# Machine-learning estimates for materials that may not exist

Within ML-r2SCAN+SOC, C4H9AgO7 (No. 1) is found to have a SOC-induced conduction-band spin splitting of 0.0 meV. ordered Sc0.125In0.875N (No. 156) was studied in ML-r2SCAN+SOC, where its hole-band spin splitting equals 0.03 meV. ordered Ba0.25Sr0.75Ni2N2 (No. 164) was studied in ML-r2SCAN, where its maximum atomic magnetic moment μ_max equals 0.74 Bohr magnetons. Within ML-r2SCAN+rVV10, TlAgZrSe3 (Cmcm) is found to have a hole density-of-states effective mass of 0.84 m0. CoOsAl2 (No. 47) was studied in ML-r2SCAN, where its magnetic moment per atom equals 0.000 Bohr magnetons per atom. SrGa2O4 (No. 74) was studied in ML-r2SCAN, where its maximum polar-mode LO frequency ωLO equals 775 cm^-1. CsAlAs2O7 (No. 2) was studied in ML-r2SCAN, where its electron density-of-states effective mass equals 0.49 m0. Within ML-r2SCAN, SrPt2CuAs2 (No. 164) is found to have a cohesive energy per atom with spin-orbit coupling (SOC) of 4.26 eV/atom. Ti3ZnN (No. 221) was studied in ML-r2SCAN, where its F_vib including zero-point energy at 200 K equals 39.7 meV/atom. Within ML-r2SCAN, Sc6Pd5 (Immm) is found to have a spectral width of the hyperbolic regime of 0.000 eV. Zr2AlTePd2Se14 (No. 129) was studied in ML-r2SCAN+rVV10, where its mean sound velocity vm equals 2.03 km s⁻¹. TaV3Mo4 (Pmmm) was studied in ML-r2SCAN, where its density of electronic states at εF equals 0.672 per eV per atom.